Estimated by a model fitted to DFT

* orthorhombic IrGe(001)/cubic PbTiO3(100) stack: ML-r2SCAN+rVV10 (remark: this method failed a lab check: work of separation) ideal work of separation (W_sep) 1.24 J/m2
* P-3m1 Nd2O2S(0001) on R-3m Ge4As2Te7(0001): ML-r2SCAN+rVV10 ideal work of separation (W_sep) 0.54 J/m2
* orthorhombic RuB2(100)/tetragonal CdAs2(100) stack: ML-r2SCAN+rVV10 (remark: this method failed a lab check: work of separation) ideal work of separation (W_sep) 1.65 J/m2
* Fm-3m CaSe(100) on P63/mmc AgAlO2(10-10): ML-r2SCAN+rVV10 ideal work of separation (W_sep) 0.53 J/m2
* Fm-3m Au(111) on P4bm Ba2TiSi2O8(100): ML-r2SCAN+rVV10 (remark: this method failed a lab check: work of separation) ideal work of separation (W_sep) 0.62 J/m2
* zircon-type CaCrO4(101)/α-GaF3(10-14) stack: ML-r2SCAN+rVV10 ideal work of separation (W_sep) 0.97 J/m2
* Cmcm SnSe(010) on Fm-3m SrS(100): ML-r2SCAN+rVV10 ideal work of separation (W_sep) 0.59 J/m2
* orthorhombic HfSi(210)/trigonal SrSb2O6(10-12) stack: ML-r2SCAN+rVV10 (remark: this method failed a lab check: work of separation) ideal work of separation (W_sep) 2.43 J/m2
* orthorhombic NiSi(011)/trigonal CaZn2As2(10-11) stack: ML-r2SCAN+rVV10 (remark: this method failed a lab check: work of separation) ideal work of separation (W_sep) 1.45 J/m2
* hexagonal NbB2(11-20)/bct In(110) stack: ML-r2SCAN+rVV10 ideal work of separation (W_sep) 2.05 J/m2
* cubic AlP(111)A/InSe(0001) [P-6m2] stack: ML-r2SCAN+rVV10 ideal work of separation (W_sep) 0.54 J/m2
* hexagonal Hf(10-11)/orthorhombic CoGe2(110) stack: ML-r2SCAN+rVV10 ideal work of separation (W_sep) 4.3 J/m2
* cubic CsF(100)/cubic BeS(100) stack: ML-r2SCAN+rVV10 ideal work of separation (W_sep) 1 J/m2
* P4/mcc NbTe4(100) on C2/m CuNbO3(110): ML-r2SCAN+rVV10 (remark: this method failed a lab check: work of separation) ideal work of separation (W_sep) 0.49 J/m2
* film of Co(0001) on OsB2(210): ML-r2SCAN+rVV10 (remark: this method has passed no lab check, and failed one on pairs that react) separation work 3.68 J/m2
* monoclinic MoTe2(001)/hexagonal MgB2(10-10) stack: ML-r2SCAN+rVV10 ideal work of separation (W_sep) 1.26 J/m2